Estimated by a model fitted to DFT

[estimated HSE06] monoclinic ZrO2 in P21/c, complex of a Ge atom occupying a Zr site and Li on the Zr site: binding energy of the pair in charge state -1 = 0.78 eV
[surrogate HSE06] rutile GeO2, single Li interstitial adjacent to the W_Ge substitutional defect (remark: shallow levels aren't counted): ε(+1/0) − E_V = 3.71 eV
[ML-predicted HSE06] wurtzite BeO, P on Be's site next to Sc on Be's site: binding energy associated with P_Be(-3) + Sc_Be(-1) → P_Be–Sc_Be(-4) = 1.01 eV
[ML-HSE06] Hf0.5Zr0.5O2 in hafnia's polar orthorhombic form, with Hf and Zr in alternate (001) planes, nearest-neighbour configuration of one Y atom in place of a host Hf atom and Be on the Zr sublattice (remark: shallow levels aren't counted): -1/-3 thermodynamic level below the CBM = 3.78 eV
[ML-HSE06] germanium, single Cr interstitial in the first coordination shell of a single Bi atom replacing Ge: binding energy for E_F pinned at mid-gap = -0.14 eV
[ML-predicted r2SCAN] SiGe, Ag_i^0, ordered zinc-blende: hopping barrier for long-range diffusion = 0.5 eV
[estimated r2SCAN] Ru in P63/mmc, C hopping via vacancies, hcp, on Ru's site, paired with a vacancy of Ru: diffusion barrier = 1.58 eV
[ML-predicted HSE06] cubic In2O3, Se on O's site next to interstitial F: neutral complex dissociation energy = 0.67 eV